Output of a DFT surrogate for known or invented materials.

With ML-r2SCAN meta-GGA, we obtain for an AlF4HRb2(111) slab in P4/mmm (from the bulk band edges) an ionization energy of 5.13 eV. Calculations on the (001) surface of LiZnTaO4 in Imma (from the bulk band edges) with ML-HSE06 hybrid DFT yield an ionization energy of 7.78 eV. With ML-HSE06 hybrid DFT, we obtain for a MnO4Tl(021) slab in Cmcm (from the bulk band edges) an ionization energy of 8.01 eV. Calculations on a zinc tin diarsenide(101) slab in I-42d (from the bulk band edges) with ML-r2SCAN meta-GGA yield an ionization energy of 4.72 eV.